Machine-learning estimates, not calculations

- hexagonal gallium nitride, (N<sub>i</sub>–Cu<sub>i</sub>) defect complex: ML-predicted hybrid DFT (HSE06) binding energy (positive if they attract) (Cu_i(+1) + N_i(-1) → Cu_i–N_i(0)) 1.64 eV
- InGaZnO4 (P2/m), H migration by the interstitial mechanism, ordered crystalline, charge -1: estimated DFT (r2SCAN) migration barrier 0.91 eV
- monoclinic HfO2 (P21/c), Al on Hf's site next to Se on O's site: ML-estimated hybrid DFT (HSE06) (remark: shallow levels aren't counted) transition level above valence band (+1/-1) 2.26 eV
- 4H-silicon carbide (P6<sub>3</sub>mc), (S<sub>Si</sub>–Ge<sub>Si</sub>) defect complex: ML-hybrid DFT (HSE06) binding energy (positive if they attract) (between neutral defects) 0.04 eV
- diamond cubic silicon, (Co<sub>i</sub>–Be<sub>i</sub>) defect complex: ML-hybrid DFT (HSE06) binding energy (positive if they attract) (Fermi level at the conduction band's bottom) 0.59 eV